# A fitted model's guesses for possibly hypothetical materials

## Ca10Mg3Sb3 [P-62m]
ML-r²SCAN+rVV10 results
DOS at EF with SOC: 0.41 per eV per atom

## AgNiAsO4 [Pnma]
ML-DFT (r2SCAN) results
hole eff. mass (c direction): 9 m₀

## Fe2Zn [Cmmm]
ML-r²SCAN+rVV10 results
unscreened Drude ħω_p: 6.1 eV

## CdMg3Se4 [P-43m], (111) facet, from the bulk band edges
ML-DFT (r2SCAN) results
EA: 3.8 eV